{"compound": "NaScO2 (0001)/hexagonal BN (0001) junction", "method": "ML-r²SCAN+rVV10 with HSE06 band edges", "barrier height for holes going from the film to the substrate [eV]": 3.55}
{"compound": "AlSb0.125As0.875/Al0.6875Ga0.3125As0.6875Sb0.3125 heterostructure, coherently strained to (001)-oriented In0.1875Ga0.8125P", "method": "ML-HSE06 + SOC", "remark": "this method failed a lab check", "barrier height for electrons going from the first layer to the second layer [eV]": 0.12}
{"compound": "Zr2WO4(PO4)2", "space_group": "Pbcn", "system": "Cl on O's site", "method": "ML-r²SCAN with HSE06 band edges", "remark": "further charges may be stable", "(+/0) charge transition level above the VBM [eV]": 3.74}
{"compound": "61Ga2O3-39In2O3 glass (mol%)", "method": "ML-DFT-r2SCAN", "remark": "a learned potential made the glass", "total dielectric constant (electronic + ionic)": 13.4}
{"compound": "yttrium(III) selenate", "space_group": "R-3c", "system": "(10-11) facet, from the bulk band edges", "method": "ML-DFT-r2SCAN", "ionisation energy [eV]": 8.30}
{"compound": "ZrW2/ZnTe (001)", "method": "ML-r²SCAN with HSE06 band edges", "remark": "this method failed a lab check", "electron Schottky barrier [eV]": 1.22}
{"compound": "KRbPtSe2", "space_group": "P21/m", "method": "ML-r²SCAN+rVV10", "remark": "without LO-TO splitting", "highest Γ-point phonon frequency [cm-1]": 229}
{"compound": "monolayer GaTe on Zr(0001)", "method": "ML-r²SCAN+rVV10 with HSE06 band edges", "remark": "this method failed a lab check", "electron Schottky barrier [eV]": 0.78}
{"compound": "Zr6SnSb", "space_group": "Amm2", "method": "ML-DFT-r2SCAN", "formation energy per atom [eV atom⁻¹]": -0.48}
{"compound": "amorphous N30Ta30Ge25Ba15 oxide", "method": "ML-r²SCAN with HSE06's shift", "remark": "a learned potential made the glass; this method failed a lab check", "predicted optical band gap (Tauc) [eV]": 4.49}
{"compound": "Cu2WS4 (001) contacted by FeNi (100)", "method": "ML-r²SCAN+rVV10 with HSE06 band edges", "remark": "this method failed a lab check", "electron Schottky barrier [eV]": 0.79}
{"compound": "IrAs3 (110)/trigonal SiO2 (01-11) junction", "method": "ML-r²SCAN+rVV10 with HSE06 band edges", "barrier height for holes going from the film to the substrate [eV]": 4.44}
{"compound": "Ag2Al3", "space_group": "R-3m", "system": "(10-11) facet", "method": "ML-DFT-r2SCAN", "specific surface energy [J m⁻²]": 0.90}
{"compound": "CdZn2S3", "space_group": "Cc", "system": "(010) facet", "method": "ML-r²SCAN+rVV10", "ionisation energy [eV]": 6.32}
{"compound": "Zn2Al2O5", "space_group": "P63/mmc", "method": "ML-DFT-r2SCAN", "effective hole mass [m_e]": 2.62}
{"compound": "KMnVO4", "space_group": "P-1", "system": "(010) facet, from the bulk band edges", "method": "ML-DFT-HSE06", "ionisation energy [eV]": 5.63}
{"compound": "YOF (0001)/CaMg2As2 (0001) interface", "method": "ML-r²SCAN+rVV10", "remark": "this method failed a lab check", "work of separation [J m⁻²]": 0.52}
{"compound": "NaLa2In4Sn2Br15", "space_group": "P4212", "method": "ML-DFT-HSE06", "predicted band gap [eV]": 3.27}
{"compound": "GeS2", "space_group": "P42/nmc", "system": "Yb on Ge's site, in the growth that favours it most", "method": "ML-r²SCAN+rVV10 with HSE06 band edges", "remark": "further charges may be stable", "ΔHf (EF = E_VBM + Eg/2) [eV]": 2.02}
{"compound": "Tm2SnTe", "space_group": "I41/amd", "method": "ML-DFT-HSE06", "remark": "4f levels left out", "predicted band gap [eV]": 0.00}
{"compound": "BaZn2(VO4)2", "space_group": "P21/c", "method": "ML-DFT-r2SCAN", "remark": "without LO-TO splitting", "highest Γ-point phonon frequency [cm-1]": 941}
{"compound": "GaPb on amorphous SiO2", "method": "ML-DFT-r2SCAN", "remark": "a learned potential made the glass", "unrelaxed Wad [J m⁻²]": 0.05}
{"compound": "Si0.47Al0.45La0.08O0.998N0.491 glass", "method": "an ML model of a learned potential", "ρ [g/cm³]": 3.21}
{"compound": "monolayer MoTe2 on Mo(110)", "method": "ML-r²SCAN+rVV10", "work per unit area to rigidly separate the interface [J m⁻²]": 1.59}